crystal, symmetry, functional, valence-band spin splitting Δ_v [meV]
C4H9Cl3Cd, "Fd-3m, cubic", ML-r2SCAN+SOC, 0.0
YBaNaCl6, "P-31c, trigonal", ML-r2SCAN+SOC, 0.0
CsBiMnCl6, P1, ML-r2SCAN+SOC, 9.0
SnHgIF3, C2221, ML-r2SCAN+SOC, 6.2